Approximate values from a learned model for real and hypothetical materials (not first-principles results):

Within ML-DD-RSH-CAM, Be on Ga's site in BaGaAlTe4 [P4/nbm] (remark: further charges may be stable) is found to have a transition level ε(+1/0) measured from the VBM of 0.11 eV.

F_S in CsDyS4 [No. 125] was studied in ML-r2SCAN+rVV10 with HSE06 band edges (remark: further charges may be stable; 4f levels left out), where its transition level ε(+1/0) measured from the VBM equals 0.26 eV.

S_i in NaScS2 [No. 33] was studied in ML-r2SCAN with HSE06 band edges (remark: further charges may be stable), where its transition level ε(+1/0) measured from the VBM equals 0.55 eV.

Within ML-r2SCAN with HSE06 band edges, H_i in CuNbS3 [No. 62] (remark: further charges may be stable) is found to have a transition level ε(+1/0) measured from the VBM of 0.91 eV.